Machine-learning estimates, not calculations

| crystal | method | remark | work of interfacial separation [J m-2] |
|---|---|---|---|
| film of PdSb2(100) on NaMgAs(001) | ML-r2SCAN+rVV10 | this method failed a lab check: work of separation | 0.5 |
| Fm-3m ZrC(100) on Pm-3m Ti3AlC(100) | ML-r2SCAN+rVV10 | - | 2.8 |
| film of Hf(0001) on Na3P(0001) | ML-r2SCAN+rVV10 | this method failed a lab check: work of separation | 0.9 |
| film of rhombohedral GeTe(11-20) on CaPtO3(110) | ML-r2SCAN+rVV10 | - | 1.7 |
| film of Ag2F(10-10) on IrO2(100) | ML-r2SCAN+rVV10 | - | 1.3 |
| film of BaPd(010) on Ru(10-10) | ML-r2SCAN+rVV10 | - | 2.4 |
| film of HfB2(10-11) on MgCu2(111) | ML-r2SCAN+rVV10 | - | 3.3 |
| I4/mmm Y2BiO2(101) on P4/nmm LaCuOS(102) | ML-r2SCAN+rVV10 | this method failed a lab check: work of separation | 1 |
| film of Bi(0001) on YGe3(010) | ML-r2SCAN+rVV10 | - | 1.2 |
| film of Zr(10-10) on ZnTe(110) | ML-r2SCAN+rVV10 | this method failed a lab check: work of separation | 2.1 |
| film of Hf(10-11) on Sb2AsS2(20-1) | ML-r2SCAN+rVV10 | this method failed a lab check: work of separation | 2.9 |
| I4/mcm Mo5Si3(110) on Cmcm TiSi2(010) | ML-r2SCAN+rVV10 | - | 4 |
| film of Mg2Si(111) on Sc2Se3(001) | ML-r2SCAN+rVV10 | - | 0.6 |
| R-3m GaGeTe(0001) on R-3m SrZrN2(10-14) | ML-r2SCAN+rVV10 | - | 0.5 |
| film of ThNi2(10-11) on V2GaC(0001) | ML-r2SCAN+rVV10 | - | 4 |
| film of PdSi(011) on W2B(101) | ML-r2SCAN+rVV10 | - | 4.3 |